Learned estimates of DFT results for known or invented materials (not first-principles results)

According to ML-r²SCAN, CoTi$_2$Ni$_3$PdAs$_4$ in Pm, no. 6 has a predicted energy band gap of 0.0 eV.
According to ML-r²SCAN, Sc$_2$Ni$_4$InSi$_3$ in P$\bar{4}$m2, no. 115 has a predicted energy band gap of 0.0 eV.
At the ML-r²SCAN level, NbNi$_{11}$Sb$_2$ in P4/nmm, no. 129 shows a predicted energy band gap of 0.0 eV.
At the ML-r²SCAN level, Ac3KO5 in Pbcm shows a predicted energy band gap of 3.3 eV.